Surrogate-model predictions

ML-estimated r2SCAN+rVV10 gives P63/mmc Zr2InN(0001) on R-3m RbHoO2(0001) (remark: this method failed a lab check: work of separation) a work of separation (WoS) of 0.51 J m⁻².

ML-estimated r2SCAN+rVV10 gives Ti(0001) on NbC(001) (remark: this method has passed no lab check, and failed one on pairs that react) an interfacial cleavage energy of 4.06 J m⁻².

ML-estimated r2SCAN+rVV10 gives V(110) on TaSi2(10−11) (remark: this method has passed no lab check, and failed one on pairs that react) an interfacial cleavage energy of 4.4 J m⁻².

ML-estimated r2SCAN+rVV10 predicts that Pm-3m Pd3Sn(111) on top of Fm-3m CaSe(100) (remark: this method failed a lab check: work of separation) has a work of separation (WoS) of 0.98 J m⁻².

ML-estimated r2SCAN+rVV10 gives Im-3m W(110) on top of R-3m Bi(01-15) a work of separation (WoS) of 2.35 J m⁻².

ML-estimated r2SCAN+rVV10 gives P6/mmm FeSn(0001) on top of P63/mmc Tm(10-10) a work of separation (WoS) of 3.02 J m⁻².

ML-estimated r2SCAN+rVV10 gives Fm-3m Na2Te(111) on I-42d AgAlTe2(110) a work of separation (WoS) of 0.27 J m⁻².

ML-estimated r2SCAN+rVV10 predicts that Im-3m Ta(100) on top of Pmn21 Cu2HgSiSe4(010) (remark: this method failed a lab check: work of separation) has a work of separation (WoS) of 2.85 J m⁻².

ML-estimated r2SCAN+rVV10 gives I4/m Ga2Te5(121) on top of Cmcm BaCu4S3(021) a work of separation (WoS) of 0.7 J m⁻².

ML-estimated r2SCAN+rVV10 gives P63/mmc La(0001) on Fm-3m TaC(100) a work of separation (WoS) of 2.45 J m⁻².

ML-estimated r2SCAN+rVV10 predicts that I4/mcm Fe2B(211) on top of Cmcm ZrGe2(010) has a work of separation (WoS) of 3.24 J m⁻².

ML-estimated r2SCAN+rVV10 gives P4/mmm CoPt(100) on top of Imma BaAg2(011) a work of separation (WoS) of 2.25 J m⁻².